Machine-learning estimates, not calculations

Calculations on Ta(Zr)–Sr(Zr) in monoclinic ZrO2 (P21/c, #14) with ML-estimated HSE06 yield an Eb for EF = Ev + Eg/2 (positive means attraction) of 0.51 eV.
Calculations on Zn(Si)–Sb(Si) in Si with estimated HSE06 yield an Eb for (Sb(Si)-Zn(Si))⁰ from Sb(Si)⁺ + Zn(Si)⁻ (positive means attraction) of 0.87 eV.
With ML-estimated HSE06, we obtain for Te on O's site next to Ti on Al's site in alpha-Al2O3 (R-3c) an Eb for (Te(O)-Ti(Al))²⁺ from Te(O)⁺ + Ti(Al)⁺ (positive means attraction) of 0.16 eV.
With estimated HSE06, we obtain for Na(i)–C(Si) in 3C-SiC (F-43m, #216) an Eb for (C(Si)-Na(i))⁺ from C(Si)⁰ + Na(i)⁺ (positive means attraction) of 0.32 eV.
Calculations on Li on Hf's site next to Se on O's site in HfO2 (Pca21) with ML-predicted HSE06 yield an Eb for Fermi level at the host's own trapped hole's level (positive means attraction) of 4.5 eV.
Calculations on O(i)–As(O) in monoclinic InGaZnO4 (P2/m, #10) (compositionally ordered alloy) with estimated HSE06 yield an Eb for (As(O)-O(i))⁺ from As(O)⁺ + O(i)⁰ (positive means attraction) of 1.62 eV.
With surrogate HSE06, we obtain for Mn(i)–F(i) in cubic diamond (C) an Eb for (F(i)-Mn(i))⁰ from F(i)⁻ + Mn(i)⁺ (positive means attraction) of 1.97 eV.
With ML-predicted HSE06, we obtain for C(O)–Be(Hf) in monoclinic HfZrO4 (Pc, #7) (compositionally ordered alloy) an Eb for (Be(Hf)-C(O))⁰ from Be(Hf)²⁻ + C(O)²⁺ (positive means attraction) of 2.63 eV.
Calculations on Cl(i)–Na(Ti) in rutile TiO2 (P42/mnm, #136) with estimated HSE06 yield an Eb for (Na(Ti)-Cl(i))⁺ from Na(Ti)⁻ + Cl(i)⁺ + h⁺ (positive means attraction) of 0.86 eV.
With ML-HSE06, we obtain for S(O)–B(Sn) in rutile SnO2 (P42/mnm, #136) an Eb for (B(Sn)-S(O))⁵⁺ from B(Sn)⁺ + S(O)⁴⁺ (positive means attraction) of 4.97 eV.
With ML-estimated HSE06, we obtain for V(O)–Na(Si) in alpha-quartz SiO2 (P3221, #154) an Eb for neutral defects (positive means attraction) of 5.51 eV.
Calculations on Ti(Mo)–Sn(Mo) in 2H-MoS2 (P63/mmc, #194) with ML-predicted HSE06 yield an Eb for (Sn(Mo)-Ti(Mo))²⁻ from Sn(Mo)⁻ + Ti(Mo)⁻ (positive means attraction) of -0.04 eV.